README: all listed values are machine-learned estimates of what the stated method would give and should not be cited as calculations or measurements. Some random noise has been added.

ML-predicted HSE06 neutral-pair binding energy (positive when the pair is more stable than its separate neutral parts) for the nearest-neighbour configuration of one vanadium atom in an interstitial position and Y occupying one Si site in SiGe (F-43m): about 2.4 eV.
The ML-predicted r2SCAN data give the segregation energy (dopant energy at the best interface site minus that inside the semiconductor) for an extra Pt atom between lattice sites at the interface of ZrSi on Si(110) (remark: an idealized interface) as -2.75 eV.
Note on SiGe, ordered as zinc blende (the real alloy is random) with the Co interstitial sitting right next to Nb at a site normally held by Si: pair dissociation energy (energy needed to split the neutral pair into isolated neutral defects) with ML-predicted HSE06 is 1.9 eV.
Q: What is the ML-predicted r2SCAN+rVV10 interfacial work of separation for CuAu(101) on SiC(10-10) (4H structure) with H at 4.0 atoms per nm² where the two meet (remark: this method failed its lab check)? A: 1.5 J/m2.
If ML-predicted HSE06 is used for the Fe_Si substitutional defect paired with Fe substituting for Ge at nearest-neighbour distance in SiGe, the resulting binding energy (cost of moving the two defects far apart, all species neutral) is 1.3 eV.
Within ML-predicted HSE06, the defect-defect binding energy for the 1NN complex of an extra N atom between lattice sites with one Ba atom in place of a host Si atom in SiGe (F-43m) (remark: all defects neutral) comes to 1.5 eV.
Note that the ML-predicted HSE06 pair binding energy (energy of the isolated neutral defects minus that of the neutral pair) for the Ni_i defect and In on the Ge sublattice side by side in SiGe is about 1.16 eV.
The neutral-pair binding energy (positive when the pair is more stable than its separate neutral parts) that ML-predicted HSE06 assigns to a defect pair in InGaAs2 (P-4m2) with the As monovacancy next to substitutional Au on the In site is 0.7 eV.
At the ML-predicted r2SCAN+rVV10 level, the film-substrate work of separation (including relaxation, with the impurity remaining on the surface where it is more stable) for Mo(110)/N-ended ε-Fe2N-type Ta2N(11-21) with H at 0.44 monolayer coverage between film and substrate (remark: this method has passed no lab check, and failed one on pairs that react) is 2.89 J/m2.
Density functional theory with ML-predicted r2SCAN+rVV10 puts the relaxed work of separation (cost per unit area of detaching the film, with the impurity on the more favourable face) for Au(001) bonded to Li2SiO3(100) (lithium metasilicate structure) with 1.08 ML of O in between (remark: this method failed a lab check: a work of adhesion's change between two substrates) at about 0.49 J/m².
Q: What is the ML-predicted r2SCAN relaxed work of separation (cost per unit area of detaching the film, with the impurity on the more favourable face) for Bi(0001) on B-ended HfB2(0001) (aluminium diboride structure) with Mn at a coverage of 1.71 ML where the two meet (remark: not checked against measurements)? A: 1.43 J/m2.
The work of adhesion (energy per area to part the interface into relaxed surfaces, leaving the impurity where the energy is lower) that ML-predicted r2SCAN assigns to a film of Pt(001) on α-cristobalite-type SiO2(111) with F at an areal density of 1.9 nm^-2 at the interface (remark: not checked against measurements) is about 0.4 J/m².
